Estimates for ideal, clean interfaces

Q: What does ML-estimated r²SCAN+rVV10 give for Sr(111) on top of Ti₂N(110) (anti-rutile type) (remark: this method has passed no lab check, and failed one on pairs that react)?
A: The interfacial work of separation is 1.62 J/m².

Task: estimate the ML-estimated r²SCAN+rVV10 result for LaGaO₃(110) covered by Al₄C₃(0001).
Answer: interfacial work of separation 1.2 J/m²

Q: What does ML-estimated r²SCAN+rVV10 give for I41/amd Sn(100) on C2/m CuAl(001)?
A: The interfacial work of separation is 1.95 J/m².

Q: What does ML-estimated r²SCAN+rVV10 give for Cu₂ZnSnS₄(001) covered by BiOBr(001)?
A: The interfacial work of separation is 0.43 J/m².

Task: estimate the ML-estimated r²SCAN+rVV10 result for Na₂PtO₂(010) covered by NiMnSb(100) (remark: this method failed a lab check: work of separation).
Answer: interfacial work of separation 1.43 J/m²

Q: What does ML-estimated r²SCAN+rVV10 give for KErTe₂(10-14) covered by RbIO₃(11-20)?
A: The interfacial work of separation is 0.56 J/m².

Task: estimate the ML-estimated r²SCAN+rVV10 result for RbF(100) covered by NiSi₂(111) (remark: this method failed a lab check: work of separation).
Answer: interfacial work of separation 0.39 J/m²

Task: estimate the ML-estimated r²SCAN+rVV10 result for R3m NiS(11-20) on P6/mmm ZrB2(10-11).
Answer: interfacial work of separation 2.54 J/m²

Q: What does ML-estimated r²SCAN+rVV10 give for Pm-3m ScAl3(100) on Fm-3m Ca(100)?
A: The interfacial work of separation is 1.76 J/m².

Task: estimate the ML-estimated r²SCAN+rVV10 result for SrSnO₃(010) covered by CoAl(100) (remark: this method failed a lab check: work of separation).
Answer: interfacial work of separation 3.63 J/m²

Task: estimate the ML-estimated r²SCAN+rVV10 result for Im-3m Ta(110) on I41/amd WB(112).
Answer: interfacial work of separation 5.49 J/m²

Q: What does ML-estimated r²SCAN+rVV10 give for VN(100) covered by TiO(20-1)?
A: The interfacial work of separation is 3.36 J/m².

Task: estimate the ML-estimated r²SCAN+rVV10 result for P63/mmc Ti3Al(20-21) on C2/m NbAs2(10-1).
Answer: interfacial work of separation 3.49 J/m²

Q: What does ML-estimated r²SCAN+rVV10 give for Li(110) on top of WO₂(111) (tugarinovite type) (remark: this method has passed no lab check, and failed one on pairs that react)?
A: The interfacial work of separation is 1.9 J/m².

Task: estimate the ML-estimated r²SCAN+rVV10 result for BAs(111)A covered by ZrH₂(101) (remark: this method failed a lab check: work of separation).
Answer: interfacial work of separation 2.82 J/m²

Task: estimate the ML-estimated r²SCAN+rVV10 result for P-6m2 TaN(11-20) on P4/mmm BaNb7O9(001).
Answer: interfacial work of separation 1.93 J/m²

Task: estimate the ML-estimated r²SCAN+rVV10 result for P63/mmc Ti(0001) on Im-3m V(100).
Answer: interfacial work of separation 4.28 J/m²

Q: What does ML-estimated r²SCAN+rVV10 give for Ca₃SiO(110) covered by Sc₂C(10-10) (remark: this method failed a lab check: work of separation)?
A: The interfacial work of separation is 1.23 J/m².

Q: What does ML-estimated r²SCAN+rVV10 give for Hf₃AlN(010) covered by Au(111)?
A: The interfacial work of separation is 4.19 J/m².

Q: What does ML-estimated r²SCAN+rVV10 give for AuZn(110) covered by TaNi₂(110)?
A: The interfacial work of separation is 3.38 J/m².

Task: estimate the ML-estimated r²SCAN+rVV10 result for tetragonal MoO₂(101) covered by PdSi(011).
Answer: interfacial work of separation 1.92 J/m²

Task: estimate the ML-estimated r²SCAN+rVV10 result for tetragonal BaTiO₃(110) covered by HgCdTe₂(100) [zincblende (110)].
Answer: interfacial work of separation 0.45 J/m²

Q: What does ML-estimated r²SCAN+rVV10 give for hexagonal YSi₂(11-20) covered by MoC(10-10)?
A: The interfacial work of separation is 2.78 J/m².

Q: What does ML-estimated r²SCAN+rVV10 give for CaHBr(001) covered by Co₂FeAl(110) (remark: this method failed a lab check: work of separation)?
A: The interfacial work of separation is 0.22 J/m².